Surrogate-model predictions

## α-alumina, W–Zn complex (W(Al)–Zn(Al))
estimated hybrid DFT (HSE06) results
pair binding energy (Fermi level at the valence band maximum, > 0 is attractive): -0.14 eV

## wurtzite ZnO (P63mc), Lu on Zn's site next to Nb on Zn's site
ML-predicted hybrid DFT (HSE06) results
pair binding energy ((Lu(Zn)–Nb(Zn))¹⁺ from Lu(Zn)¹⁺ + Nb(Zn)¹⁺ + e⁻, > 0 is attractive): -0.2 eV

## wurtzite gallium nitride, Te–vacancy complex (Te(N)–V(N))
surrogate hybrid DFT (HSE06) results
pair binding energy ((Te(N)–V(N))³⁺ from Te(N)¹⁺ + V(N)²⁺, > 0 is attractive): -0.06 eV

## rhombohedral lanthanum aluminate (R-3c), Mg–Co complex (Mg(Al)–Co(i))
estimated hybrid DFT (HSE06) results
pair binding energy ((Mg(Al)–Co(i))¹⁻ from Mg(Al)¹⁻ + Co(i)⁰, > 0 is attractive): 0.28 eV